Zn2Ti3O8 (space group P4332), N on O's site, in the growth that favours it most
functional: ML-r²SCAN with HSE06 band edges
remark: further charges may be stable
formation energy for E_F in the middle of the band gap: 2.29 eV

α-BiTaO₄, substitutional W impurity at the Ta site
functional: an ML model of the study of a defect (r²SCAN, against HSE06's band edges, with one trapped carrier's self-interaction removed)
remark: further charges may be stable
energy of formation of the defect with the Fermi energy at the gap centre, in the growth limit that favours it: -0.38 eV

Be2TeSe (space group P3m1), Be vacancy, in the growth that favours it most
functional: ML-r²SCAN+rVV10 with HSE06 band edges
remark: further charges may be stable
formation energy for E_F in the middle of the band gap: 0.35 eV

Nb₃N₅ (space group Cmcm), H in an interstitial position
functional: an ML model of the study of a defect (r²SCAN, against HSE06's band edges)
remark: further charges may be stable
energy of formation of the defect with the Fermi energy at the gap centre, in the growth limit that favours it: 0.00 eV

BiAsS3 (space group P21), P on S's site
functional: an ML model of the study of a defect (r²SCAN, against HSE06's band edges)
remark: further charges may be stable
energy of formation of the defect with the Fermi energy at the gap centre, in the growth limit that favours it: 1.63 eV

ZnSnN₂ (space group Pna2₁), substitutional O impurity at the N site
functional: an ML model of the study of a defect (r²SCAN, against HSE06's band edges)
remark: further charges may be stable
energy of formation of the defect with the Fermi energy at the gap centre, in the growth limit that favours it: -0.25 eV

AlGeTe3 (space group P-31m), Te vacancy, in the growth that favours it most
functional: ML-r²SCAN+rVV10 with HSE06 band edges
remark: further charges may be stable
formation energy for E_F in the middle of the band gap: 1.33 eV

Ba₂InRuO₆ (space group Fm-3m), O vacancy, under the most favorable growth conditions for the defect
functional: ML-r²SCAN with HSE06 band edges
remark: further charges may be stable
formation energy for E_F in the middle of the band gap: 0.65 eV

Hf₂N₂Te (space group P-3m1), Te on the N site, under the most favorable growth conditions for the defect
functional: ML-r²SCAN with HSE06 band edges
remark: further charges may be stable
formation energy for E_F in the middle of the band gap: 4.15 eV

Bi₂O₂(SeO₄) (space group C2/c), Bi self-interstitial, under the most favorable growth conditions for the defect
functional: ML-r²SCAN with HSE06 band edges
remark: further charges may be stable
formation energy for E_F in the middle of the band gap: 3.99 eV

SrY₂Si₃O₁₀ (space group P-1), substitutional Mg impurity at the Y site, under the most favorable growth conditions for the defect
functional: ML-r²SCAN with HSE06 band edges
remark: further charges may be stable
formation energy for E_F in the middle of the band gap: -0.05 eV

MgSn₂O₃ (space group Pnma), Ga in an interstitial position, under the most favorable growth conditions for the defect
functional: ML-r²SCAN with HSE06 band edges
remark: further charges may be stable
formation energy for E_F in the middle of the band gap: 3.50 eV

CaInF₅ (space group C2/c), H in an interstitial position, under the most favorable growth conditions for the defect
functional: ML-r²SCAN with HSE06 band edges
remark: further charges may be stable
formation energy for E_F in the middle of the band gap: 0.03 eV

MgGa₂Se₂S₂ (space group R-3m), Zn in an interstitial position, under the most favorable growth conditions for the defect
functional: ML-r²SCAN+rVV10 with HSE06 band edges
remark: further charges may be stable
formation energy for E_F in the middle of the band gap: 1.06 eV

RbNaCoMnSe₃ (space group Pccn), substitutional Pd impurity at the Rb site
functional: an ML model of the study of a defect (r²SCAN, against HSE06's band edges)
remark: further charges may be stable
energy of formation of the defect with the Fermi energy at the gap centre, in the growth limit that favours it: 1.41 eV

Li3BS3 (space group Pnma), Ga on B's site, in the growth that favours it most
functional: ML-r²SCAN with HSE06 band edges
remark: further charges may be stable
formation energy for E_F in the middle of the band gap: 1.04 eV